Estimates for ideal, clean interfaces

ML-estimated r²SCAN+rVV10 gives P63mc ZnO(10-10) on R-3m CdCl2(0001) a work of separation of 0.33 J/m².
ML-estimated r²SCAN+rVV10 predicts that a Bi2Ir2O7(111) [Fd-3m]/TaTe2(20-1) [C2/m] junction has a work of separation of 1.14 J/m².
ML-estimated r²SCAN+rVV10 gives a NdSe(100) [Fm-3m]/Ba2Bi2O5(011) [P2_1/c] junction (remark: this method failed a lab check: work of separation) a work of separation of 1.12 J/m².
ML-estimated r²SCAN+rVV10 gives the Ga(010)–corundum-type Al2O3(0001) interface (remark: this method failed a lab check: a work of adhesion's change between two substrates) a work of separation of 0.92 J/m².